Machine-learning estimates, not calculations

{"formula": "Ru (0001) (P63/mmc) grown on Pd3Te2 (010) (Cmcm)", "xc": "ML-estimated r²SCAN+rVV10", "interfacial work of separation [J m⁻²]": 2.77}
{"formula": "CoGe2 (110) (Cmce) grown on LaLuO3 (100) (Pnma)", "xc": "ML-estimated r²SCAN+rVV10", "remark": "this method failed a lab check: work of separation", "interfacial work of separation [J m⁻²]": 1.62}
{"formula": "Pnma TiB(101) on Pnnm InS(100)", "xc": "ML-estimated r²SCAN+rVV10", "remark": "this method failed a lab check: work of separation", "interfacial work of separation [J m⁻²]": 3.1}
{"formula": "Cmce KO(110) on I41/amd YVO4(100)", "xc": "ML-estimated r²SCAN+rVV10", "interfacial work of separation [J m⁻²]": 0.96}